Estimates, from a fitted model

Columns: ML-estimated atomic volume Ω [Å³]; ML-estimated shear modulus μ [GPa]; ML-estimated thermal conductivity [W/(m K)]; ML-estimated compression modulus [GPa]; ML-estimated Debye characteristic temperature [K]
Na$_8$CdSi$_2$Sb$_2$S$_{14}$: 23.4 12.7 0.64 26.1 241
Li3GaS3: 18.15 22.9 3.8 40.1 388
Rb2InAu2S4: 27.8 9.3 0.75 18.8 140
CaCrSnV$_3$O$_{12}$: 13.68 39.2 2.9 79 432
Ba2Bi2S3O2 [P21/c]: 24.6 23.0 0.9 41.7 204
K$_2$Sb$_3$Ti$_{27}$N$_8$: 15.03 76 9 142 426
calcium cerium sulfide CaCeS$_3$: 24.5 28.3 1.8 60 298
TbMgZn$_2$ intermetallic: 20.1 37.3 34 65 305
HfAl2P: 17.17 73 26 115 418
beryllium manganese oxide Be$_{0.98}$Mn$_{0.02}$O$_2$: 9.23 52 15 84 717
HoAgAl intermetallic: 20.9 37.6 18 83 263
lutetium copper chromium oxide LuCuCr$_2$O$_8$: 12.99 36.0 2.7 100 371
Co$_3$N$_7$Zn$_2$O$_7$: 13.76 18.7 2.6 36.7 304
Ni$_2$Mn(OH)$_6$: 8.02 34.9 3.7 59 481
Nd$_{0.1}$Gd$_{2.9}$Sc$_{1.994}$Cr$_{0.006}$Ga$_3$O$_{12}$: 12.71 73 3.4 161 479
NaMnH$_2$OF$_4$: 10.79 20.0 1.8 36.1 359
HgC$_6$H$_6$Ag$_2$OF$_2$: 11.84 7.0 1.0 18.6 199
Na$_2$Zn(SiSe$_3$)$_2$: 25.3 12.3 0.9 25.3 199
Sn2H6S: 16.48 6.2 3.3 8.6 179
Zn4Br6O19: 14.73 16.3 1.6 24.8 259
Ag$_6$GeW$_{0.5}$S$_{0.5}$O$_8$: 14.34 20.6 1.0 82 235
Ba$_2$AsCl: 36.3 16.8 1.5 28.6 194
Cs$_2$S$_2$NO$_7$: 18.49 8.5 0.9 19.5 194
Sr$_{0.8}$Na$_{0.1}$La$_{0.1}$TiO$_{1.8}$Te$_{1.2}$: 20.0 26.6 1.2 55 254
BaSr2InF9: 14.98 30.6 1.2 64 319
RbAlW2O8: 16.86 27.1 2.5 38.8 297
Li2Sm5Si7: 20.7 56 12 79 390
Mo3SbO4: 13.79 55 12 117 344
SrMnSO: 19.52 30.0 2.6 64 293
La5Ti2Cu0.25Fe0.75S5O7: 17.16 42.1 1.9 101 338
AgIrF: 14.43 38.5 15 136 216
Na₃NdAu₂O₆: 13.78 37.5 2.4 78 311